Machine-learning estimates, not calculations

## monoclinic HfO2 (space group P21/c), Li on Hf's site next to Te on O's site
surrogate HSE06 results
remark: shallow levels aren't counted
transition level above valence band (+3/+1): 1.74 eV

## baddeleyite (ZrO2), C at an interstitial site next to substitutional Y on the Zr site (C_i–Y_Zr)
ML-estimated HSE06 results
remark: shallow levels aren't counted
transition level above valence band (-2/-3): 3.86 eV

## GaN, O at an interstitial site next to substitutional P on the N site (O_i–P_N)
estimated HSE06 results
remark: shallow levels aren't counted
transition level above valence band (+3/+2): 0.37 eV

## β-Si3N4, substitutional Zr on the Si site next to substitutional S on the N site (Zr_Si–S_N)
surrogate HSE06 results
remark: shallow levels aren't counted
transition level above valence band (-1/-2): 5.25 eV

## α-Al2O3 (space group R-3c), Sn on Al's site next to interstitial H
ML-HSE06 results
remark: shallow levels aren't counted
transition level above valence band (-1/-2): 6.6 eV